1. a-Si0.74Al0.16B0.1O0.748N0.748: ML-r²SCAN (remark: a learned potential made the glass) static dielectric constant 6.55